Surrogate-model predictions

[ML-HSE06] bixbyite In2O3 in Ia-3, Zr substituting for In immediately neighbouring the S-on-O substitution: binding energy for S_O(+6) + Zr_In(+1) → S_O–Zr_In(+7) = -1.63 eV
[ML-predicted HSE06] zinc-blende InP, Be_In-Ta_In complex: binding energy of the +1 complex = 0.54 eV
[ML-predicted HSE06] quartz-type GeO2, P_Ge-Sr_Ge pair: binding energy (attraction positive) for P_Ge(+1) + Sr_Ge(-1) → P_Ge–Sr_Ge(0) = 1.62 eV
[ML-estimated HSE06] germanium, substitutional Zn on the Ge site and substitutional S on the Ge site on neighbouring sites: equilibrium binding energy at the valence band's top = 1.73 eV
[estimated HSE06] β-Si3N4, complex of iron on the silicon site and a gallium atom occupying a nitrogen site: complex binding energy, Fe_Si(0) + Ga_N(+1) → Fe_Si–Ga_N(+1) = 2.82 eV
[ML-HSE06] silicon, Cl_i-H_i pair: binding energy of the complex formed via Cl_i(+1) + H_i(-1) → Cl_i–H_i(0) = 1.72 eV
[ML-predicted HSE06] fluorite CeO2, iron atom at an interstitial site beside lanthanum replacing a cerium atom: Fermi-level-dependent binding energy at mid-gap = 0.7 eV
[ML-estimated HSE06] molybdenite (MoS2) in P63/mmc, nearest-neighbor pair of a Si atom occupying a Mo site and O replacing a S atom: energy released by the reaction O_S(0) + Si_Mo(0) → O_S–Si_Mo(0) = 0.23 eV
[ML-HSE06] diamond (C), B on C's site next to interstitial Cu: reaction energy gain for B_C(-1) + Cu_i(+1) → B_C–Cu_i(0) = 1.64 eV
[surrogate HSE06] hexagonal La2O3 in P-3m1, Nb atom occupying a La site next to an extra, interstitial H atom: defect-pair binding energy for Nb_La(+2) + H_i(+1) → Nb_La–H_i(+3) = 0.36 eV
[ML-predicted HSE06] sapphire (Al2O3), beryllium substituting for aluminum paired with magnesium on the aluminum site: binding energy (positive if they attract) (Be_Al(+1) + Mg_Al(0) → Be_Al–Mg_Al(+1)) = 0.75 eV
[ML-predicted HSE06] wurtzite GaN, complex of Hf replacing a Ga atom and O at a N site: binding energy associated with Hf_Ga(+1) + O_N(+1) → Hf_Ga–O_N(+2) = -0.52 eV